Surrogate-model predictions

With ML-r²SCAN+rVV10, we obtain for F-43m YNiSb(110) on P-4m2 AlGaAs2(100) [zincblende (110)] a work per unit area to separate the interface into two free surfaces of 1.46 J/m^2.
Calculations on monoclinic Nb2O5(100) on tetragonal SrCu2O2(100) with ML-r²SCAN+rVV10 yield a work per unit area to separate the interface into two free surfaces of 1.46 J/m^2.
Calculations on Pm-3m ScRh3(110) on R-3m RbNdS2(10-11) with ML-r²SCAN+rVV10 (remark: this method failed a lab check: work of separation) yield a work per unit area to separate the interface into two free surfaces of 1.2 J/m^2.
Calculations on hexagonal Ru(0001) on orthorhombic LaGaO3(110) with ML-r²SCAN+rVV10 (remark: this method failed a lab check: work of separation) yield a work per unit area to separate the interface into two free surfaces of 1.4 J/m^2.
Calculations on P213 CoSi(100) on Fm-3m ZrN(100) with ML-r²SCAN+rVV10 yield a work per unit area to separate the interface into two free surfaces of 2.93 J/m^2.
With ML-r²SCAN+rVV10, we obtain for A15 Nb3Te(100) on chalcopyrite CaGeN2(110) (remark: this method failed a lab check: work of separation) a work per unit area to separate the interface into two free surfaces of 3.09 J/m^2.
With ML-r²SCAN+rVV10, we obtain for post-perovskite CaPtO3(001) on orthorhombic AlGaN2(010) [wurtzite (10-10)] a work per unit area to separate the interface into two free surfaces of 1.83 J/m^2.
With ML-r²SCAN+rVV10, we obtain for hexagonal NbAu2(10-11) on tetragonal Hf2Ge(211) a work per unit area to separate the interface into two free surfaces of 3.64 J/m^2.
Calculations on cubic Nb3Ge(100) on Ruddlesden-Popper Ba2ZrS4(001) with ML-r²SCAN+rVV10 (remark: this method failed a lab check: work of separation) yield a work per unit area to separate the interface into two free surfaces of 1.83 J/m^2.
With ML-r²SCAN+rVV10, we obtain for Sb(0001) on Sc-ended ScB2(11−21) (aluminium diboride structure) (remark: this method has passed no lab check, and failed one on pairs that react) a reversible work per unit area to separate the interface into two free surfaces of 1.36 J/m^2.
With ML-r²SCAN+rVV10, we obtain for cubic LaMg(111) on cubic BaMoO3(111) a work per unit area to separate the interface into two free surfaces of 3.08 J/m^2.
With ML-r²SCAN+rVV10, we obtain for A15 Cr3Si(110) on orthorhombic YF3(010) (remark: this method failed a lab check: work of separation) a work per unit area to separate the interface into two free surfaces of 1.17 J/m^2.
Calculations on orthorhombic ZrGe2(010) on cubic MgPd(111) with ML-r²SCAN+rVV10 yield a work per unit area to separate the interface into two free surfaces of 2.79 J/m^2.
Calculations on half-Heusler DyNiSb(100) on chalcopyrite CuAlTe2(001) with ML-r²SCAN+rVV10 yield a work per unit area to separate the interface into two free surfaces of 1.94 J/m^2.
Calculations on hexagonal TaB2(10-11) on trigonal MgBe2N2(0001) with ML-r²SCAN+rVV10 (remark: this method failed a lab check: work of separation) yield a work per unit area to separate the interface into two free surfaces of 0.73 J/m^2.
Calculations on Im-3m V(100) on P63/mmc PtSn(10-10) with ML-r²SCAN+rVV10 yield a work per unit area to separate the interface into two free surfaces of 3.31 J/m^2.
Calculations on Fm-3m Al(111) on Pm-3m YbHg(110) with ML-r²SCAN+rVV10 yield a work per unit area to separate the interface into two free surfaces of 1.88 J/m^2.
With ML-r²SCAN+rVV10, we obtain for Fm-3m InTe(111) on I-42d AgAlTe2(110) (remark: this method failed a lab check: work of separation) a work per unit area to separate the interface into two free surfaces of 0.53 J/m^2.
Calculations on tetragonal V3B2(201) on Pu2C3-type Y2C3(110) with ML-r²SCAN+rVV10 yield a work per unit area to separate the interface into two free surfaces of 2.91 J/m^2.
Calculations on orthorhombic CaAg(010) on cubic LaPd3(111) with ML-r²SCAN+rVV10 yield a work per unit area to separate the interface into two free surfaces of 1.83 J/m^2.
With ML-r²SCAN+rVV10, we obtain for CsCl-type YbPd(110) on orthorhombic Nb5B6(010) a work per unit area to separate the interface into two free surfaces of 2.8 J/m^2.
Calculations on cubic GeTe(110) on defect chalcopyrite ZnAl2Te4(100) with ML-r²SCAN+rVV10 yield a work per unit area to separate the interface into two free surfaces of 0.26 J/m^2.
With ML-r²SCAN+rVV10, we obtain for bcc Li(111) on trigonal HfSe2(0001) (remark: this method failed a lab check: work of separation) a work per unit area to separate the interface into two free surfaces of 1.26 J/m^2.
Calculations on 413 MAX phase AlTi4N3(0001) on orthorhombic Pt3Ge2(100) with ML-r²SCAN+rVV10 yield a work per unit area to separate the interface into two free surfaces of 4.8 J/m^2.